Machine-learning estimates, not calculations

* tetragonal TiAl3(112) with a B2 ThTe(110) overlayer: ML-predicted r2SCAN+rVV10 separation work 1.98 J/m^2
* orthorhombic SiSe2(110) with a L12 NbRh3(100) overlayer: ML-predicted r2SCAN+rVV10 (remark: this method failed a lab check: work of separation) separation work 1.86 J/m^2
* Pm-3m YPd3(110) on I-42m V3S(110): ML-predicted r2SCAN+rVV10 separation work 3.07 J/m^2
* orthorhombic CuTe(001) with a δ-TaNi3(001) overlayer: ML-predicted r2SCAN+rVV10 separation work 1.61 J/m^2